A fitted model's guesses for possibly hypothetical materials.

La3 Sn1 Te2 [C2/c] was studied in ML-r²SCAN+rVV10, where its D(E$_{F}$) equals 0.369 per eV per atom.